Approximate values: calculated results with some random noise added.

For reference, the approximate HSE06 (+1/+2) thermodynamic transition level above the valence band edge for the vacancy-Zn pair (V_Al–Zn_Al) in α-alumina (R3̄c, #167) (remark: Zn_Al–v_Al(+2) can rearrange into a lower defect; Zn_Al–v_Al(+1) can rearrange into a lower defect; Zn_Al–v_Al can rearrange into a lower defect) is about 0.05 eV.
We report the approximate HSE06 association energy (> 0 is attractive) for neutral pair from neutral constituents for the Si-C pair (Si_B–C_N) in boron nitride (BN) (F4̄3m, #216) as 5.47 eV.
According to approximate dielectric-dependent hybrid + spin-orbit coupling, the ΔEv (first layer relative to the second layer) for the NaTaO₃/KNbO₃ heterojunction on NaTaO₃(001) equals about -0.19 eV.
For the B-doped a-Ni₀.₅₀Si₀.₅₀/Si contact (sample 3, dopant on Si site 2 in plane 2, with 4 Si neighbors), the ΔSBH for electrons expected from approximate HSE06 + spin-orbit coupling is about 0.44 eV.
The short answer is that the approximate HSE06 association energy (> 0 is attractive) for neutral pair from neutral constituents for the O-H pair (Oᵢ–Hᵢ) in hexagonal lanthanum oxide is 3.15 eV.
The short answer is that the approximate r²SCAN+rVV10 with HSE06 band edges ΔEc (top layer relative to the bottom layer) for a BN/CaFI van der Waals heterostructure is 0.93 eV.
With the approximate HSE06 functional, the association energy (> 0 is attractive) for neutral pair from neutral constituents for the Nb-C pair (Nb_Hf–C_O) in monoclinic hafnium oxide (P2₁/c, #14) works out to about 2.33 eV.
In approximate HSE06 + spin-orbit coupling, the ΔEv (first layer relative to the second layer) associated with the ZnSe₁₋ₓTeₓ (x = 0.8125)/HgₓZn₁₋ₓSe (x = 0.5) heterojunction on CdSe(001) is 0.4 eV.
As for N replacing P at the interface between In₀.₅Al₀.₅P and the In₀.₅Ga₀.₅P(001) substrate (1.55×10¹⁴ atoms/cm²), the energy to transfer the dopant from the In₀.₅Al₀.₅P interior to the interface with approximate HSE06 comes out at 0.03 eV.
Going by approximate r²SCAN with HSE06 band edges, the barrier height ΦBp for the AlPb/a-SiO₂ interface (remark: a learned potential made the glass; doubtful) should be about 5.4 eV.
For Cl as an interstitial at the interface of Si on Si0.75Ge0.25(001) (1.66×10¹⁴ per cm²) (remark: the alloy is an ordered stand-in), approximate r2SCAN gives the partition energy ΔE (in Si − in Si₀.₇₅Ge₀.₂₅) as 0.07 eV.
The value we adopt for the approximate r2SCAN interface segregation energy E_seg with respect to bulk Ge of substitutional Al on the Ge site at the GaAs/Ge(001) interface (0.78×10¹⁴ atoms/cm²) is about -0.60 eV.
Within approximate HSE06, the association energy (> 0 is attractive) for neutral pair from neutral constituents for the Li-C pair (Liᵢ–C_As) in zinc-blende gallium arsenide (F4̄3m, #216) comes to 1.4 eV.
Modelling Sb substituting for Ge or Si at the interface of Ge grown on Si₀.₂₅Ge₀.₇₅(001) (1.59×10¹⁴ atoms/cm²) (remark: the alloy is an ordered stand-in) with approximate r2SCAN, one finds that the energy to transfer the dopant from the Si₀.₂₅Ge₀.₇₅ interior to the interface is -0.01 eV.
For a substitutional Sb impurity (Ge or Si site) at the Si₀.₅Ge₀.₅-on-Si(111) interface (1.95×10¹⁴ atoms/cm²) (remark: the alloy is an ordered stand-in), approximate HSE06 gives the interface segregation energy E_seg with respect to bulk Si as about 0.00 eV.
